Estimated by a model fitted to DFT

AlAs(100)/Ag₂ZnSnS₄(001) junction
functional: ML-r2SCAN+rVV10
ideal work of separation: 1.9 J/m²

Cu3Au(111) on MoSi-ended Mo3Si(001) (A15 structure)
functional: ML-r2SCAN+rVV10
remark: this method has passed no lab check, and failed one on pairs that react
ideal work of separation: 3.5 J/m²

Ru₄Si₃(001)/ZnSnF₆(01-12) junction
functional: ML-r2SCAN+rVV10
remark: this method failed a lab check: work of separation
ideal work of separation: 0.8 J/m²

Cmcm ScGe(001) on R-3c Cr2O3(01-12)
functional: ML-r2SCAN+rVV10
remark: this method failed a lab check: work of separation
ideal work of separation: 2.4 J/m²

Gd₂BiO₂(001)/AlInAs₂(001) [zincblende (100)] junction
functional: ML-r2SCAN+rVV10
remark: this method failed a lab check: work of separation
ideal work of separation: 1.8 J/m²

TaN(11-20) [P-6m2]/Na₂Te(111) junction
functional: ML-r2SCAN+rVV10
remark: this method failed a lab check: work of separation
ideal work of separation: 1 J/m²

NbB(001)/Rb₂ZnCl₄(010) junction
functional: ML-r2SCAN+rVV10
remark: this method failed a lab check: work of separation
ideal work of separation: 0.8 J/m²

Mo(110)–B-terminated CuAl2-structured W₂B(001) interface
functional: ML-r2SCAN+rVV10
remark: this method has passed no lab check, and failed one on pairs that react
ideal work of separation: 5.4 J/m²